ML estimates for real and hypothetical materials.

formula	symmetry	case	functional	remark	result
amorphous HfO$_2$–crystalline PdRe interface, interfacial oxygen 2 nm⁻²	-	-	ML-DFT-r2SCAN	a learned potential made the glass	unrelaxed interfacial separation energy per unit area 2.24 J m-2
Ru(0001) coating on Ta$_2$Si(112)	-	-	ML-r2SCAN+rVV10	this method failed a lab check	work of separation 5.06 J m-2
Pd$_2$Ge contact to β-Ga$_2$O$_3$(100)	-	-	ML-r2SCAN with HSE06 band edges	this method failed a lab check	Schottky barrier Φ$_n$ 0.68 eV
Heusler GaCo$_2$Sc	-	-	ML-DFT-r2SCAN	-	unscreened plasma frequency 3.08 eV
non-crystalline YO$_x$N$_y$ (N/(N+O) = 0.31)	-	-	ML-r2SCAN with HSE06's shift	a learned potential made the glass; this method failed a lab check	predicted Tauc gap 3.16 eV
CrNbO$_4$ (chromium niobium oxide)	Pbcn, no. 60	(110) facet, from the bulk band edges	ML-DFT-HSE06	-	valence band maximum below the vacuum level 7.36 eV
Ni$_2$RhIn$_2$Ge (nickel rhodium indium germanide)	P$\bar{3}$m1, no. 164	-	ML-DFT-r2SCAN	-	shear modulus of elasticity 47.2 GPa
Ir3W on amorphous ZrO2 with 7 O/nm² between them	-	-	ML-DFT-r2SCAN	a learned potential made the glass	unrelaxed interfacial separation energy per unit area 2.50 J m-2